A fitted model's guesses for possibly hypothetical materials (not first-principles results):

According to ML-DFT-r2SCAN, a (001)-oriented surface of La2Au4AlGe3 (space group P-4m2) has a work function of 4.33 eV. At the ML-r²SCAN+rVV10 level, K3MgIn3Cu2S8 (space group P21/c) shows a mean lattice thermal conductivity with one isotope of each element at 300 K by the Boltzmann equation in r2SCAN of 0.79 W/(m K). According to ML-DFT-r2SCAN, amorphous Ti64As36 oxynitride with 21% N (remark: a learned potential made the glass) has a formation energy of -2.10 eV/atom. According to ML-r²SCAN+rVV10, glassy B2O3-SiO2 (molar ratio 56.2:43.8) (remark: a learned potential made the glass) has a density of 2.05 g/cm³. At the ML-DFT-HSE06 level, CdSi2H22Pt4C13S6 (space group P-1) shows an estimated band gap of 2.47 eV. According to ML-r²SCAN+rVV10, glassy C0.94H0.06 (density 3.152 g/cm³) (remark: a learned potential made the glass) has a formation energy of 0.57 eV/atom. According to ML-DFT-r2SCAN, CsAlSi2As4 (space group P63) has an electronic permittivity by r2SCAN of 8.6. At the ML-r²SCAN+rVV10 with HSE06 band edges level, a film of P21/m PbTi3O7 (100) on R-3c GaBO3 (10-11) shows a valence offset (film less substrate) of 1.99 eV. According to ML-r²SCANh, Li2MgSiTe4 (space group Pc) has a formation energy of -0.80 eV per atom. According to ML-DFT-HSE06, glassy Al0.51Si0.49O1.36N0.26 (remark: a learned potential made the glass) has an estimated gap with tail states of 4.68 eV. According to ML-r²SCAN+rVV10, Ni(001) on Li2O(110) (antifluorite structure) (remark: this method failed a lab check) has a work of separation of 1.53 J/m². According to ML-r²SCAN+rVV10 with HSE06 band edges, a Fe (110) coating on MoO3 (100) has an electron barrier of 0.38 eV.